Machine-learning estimates, not calculations

ML-estimated HSE06 predicts that P at an O site beside Al in place of one Hf atom in baddeleyite-type HfO2 (remark: shallow levels aren't counted) has a +6/+4 thermodynamic level (from VBM) of 1.21 eV.

ML-predicted HSE06 gives the 1NN complex of the H_i defect with Be on the Si sublattice in 3C-SiC (F-43m) a binding energy (positive if they attract) (Fermi level at the conduction band's bottom) of 1.87 eV.

ML-predicted HSE06 predicts that the nearest-neighbour pair of an empty Si lattice site and an extra F atom between lattice sites in α-quartz SiO2 has a pair binding energy for a Fermi level at the conduction band's bottom of -1.56 eV.